# Predictions of a model fitted to DFT for real and hypothetical materials

The (10-10) surface of RaZn2F6 in P-31m was studied in ML-DFT-r2SCAN, where its occupied surface-state energy relative to the VBM equals 0.21 eV.
Within ML-DFT-r2SCAN, Pd₆SiSb₂ in No. 189 is found to have a DOS(EF) of 0.42 per eV per atom.